Read every value below as a machine-learned estimate of what the stated method would give, not as a calculation or measurement. Some random noise has been added.

For the pair dissociation energy (energy needed to split the neutral pair into isolated neutral defects) for one Re atom in place of a host Ga atom adjacent to one Na atom in an interstitial position in β-Ga2O3, the estimated HSE06 value is 0.19 eV.
For the neutral-pair binding energy (positive when the pair is more stable than its separate neutral parts) for a defect pair in CdTe with Fe occupying one Cd site next to F substituting for Te, the estimated HSE06 value is about 0.5 eV.
System: Zn substituting for In with a single N atom replacing P as its nearest neighbour in zinc-blende InP; functional: estimated HSE06; pair binding strength (energy by which the neutral pair lies below its separate neutral constituents): 0.26 eV.
In this work, the defect binding energy (pair and separate parts all uncharged, positive means bound) for an interstitial B atom adjacent to one Ta atom in an interstitial position in ZnTe (F-43m) at the estimated HSE06 level is about 2.2 eV.
What does estimated HSE06 give for the pair binding strength (energy by which the neutral pair lies below its separate neutral constituents) of interstitial Mo and one Mn atom in an interstitial position in adjacent positions in the polar orthorhombic HfO2 lattice? 0.9 eV.
Note on Cd substituting for Hf next to the Ru_Hf substitutional defect in polar orthorhombic HfO2: pair binding energy (neutral charge states, negative if unbound) with estimated HSE06 is 1.0 eV.
With the estimated HSE06 functional, the defect-pair binding energy (all species neutral, positive for attraction) for a single Ni interstitial next to the Ga-on-Zr substitution in monoclinic ZrO2 works out to 4.6 eV.
In the estimated HSE06 description of the nearest-neighbour pair of one Na atom in an interstitial position and an extra C atom between lattice sites in wurtzite BeO, the neutral binding energy (referenced to the two isolated neutral defects, positive if pairing is favoured) is about 4.79 eV.
Result for a pair of adjacent defects in polar orthorhombic HfO2 comprising Cu at an interstitial site and C occupying one O site, estimated HSE06 level, binding energy (separated minus paired, all defects neutral): about 4.23 eV.
